Surrogate-model predictions

Task: estimate the surrogate r2SCAN+rVV10 result for a Ru5Si3(100) (Pbam)/Nb2C(100) (Pnma) stack.
Answer: work of separation 5 J/m²

Task: estimate the surrogate r2SCAN+rVV10 result for a FeCo(110) (Pm-3m)/MoO2(100) (P4_2/mnm) stack.
Answer: work of separation 2.1 J/m²

Task: estimate the surrogate r2SCAN+rVV10 result for a Tc(0001) (P6_3/mmc)/InS(010) (Pnnm) stack (remark: this method failed a lab check: work of separation).
Answer: work of separation 2.9 J/m²

Q: What does surrogate r2SCAN+rVV10 give for Fd-3m SrPd2(100) on Pnma CaSnO3(010) (remark: this method failed a lab check: work of separation)?
A: The work of separation is 2 J/m².

Task: estimate the surrogate r2SCAN+rVV10 result for a MoTe2(0001) (P6_3/mmc)/CaZn2P2(0001) (P-3m1) stack.
Answer: work of separation 0.4 J/m²

Q: What does surrogate r2SCAN+rVV10 give for a ScNi2(111) (Fd-3m)/Al2O3(0001) (R-3c) stack (remark: this method failed a lab check: work of separation)?
A: The work of separation is 3.3 J/m².

Q: What does surrogate r2SCAN+rVV10 give for a VRh3(110) (Pm-3m)/Ti2O(01-11) (P-3m1) stack?
A: The work of separation is 4.2 J/m².

Task: estimate the surrogate r2SCAN+rVV10 result for P-6m2 MoP(10-11) on Pnma MoGe2(001).
Answer: work of separation 3.5 J/m²

Q: What does surrogate r2SCAN+rVV10 give for the Al(001)/ReB2(11−20) (rhenium diboride type) interface (remark: this method has passed no lab check, and failed one on pairs that react)?
A: The work of separation is 3.8 J/m².

Task: estimate the surrogate r2SCAN+rVV10 result for the Ir(001)/Mo-terminated Mo2B(001) (CuAl2 type) interface (remark: this method has passed no lab check, and failed one on pairs that react).
Answer: work of separation 6.3 J/m²

Q: What does surrogate r2SCAN+rVV10 give for a Cu3TaSe4(110) (P-43m)/CaSnO3(10-14) (R-3) stack?
A: The work of separation is 1 J/m².

Q: What does surrogate r2SCAN+rVV10 give for a TaN(10-10) (P-6m2)/Cd(0001) (P6_3/mmc) stack?
A: The work of separation is 0.8 J/m².

Task: estimate the surrogate r2SCAN+rVV10 result for Im-3m Li(111) on Cmc21 BaZnF4(010) (remark: this method failed a lab check: work of separation).
Answer: work of separation 0.8 J/m²

Task: estimate the surrogate r2SCAN+rVV10 result for a Nb(110) (Im-3m)/Ta2Si(101) (I4/mcm) stack.
Answer: work of separation 4.2 J/m²

Q: What does surrogate r2SCAN+rVV10 give for a TiAl(101) (P4/mmm)/YbIn(110) (Pm-3m) stack?
A: The work of separation is 2.4 J/m².

Task: estimate the surrogate r2SCAN+rVV10 result for a TiAlN2(001) (P4/mmm) [rock salt (100)]/SrBi2O4(100) (C2/m) stack (remark: this method failed a lab check: work of separation).
Answer: work of separation 0.9 J/m²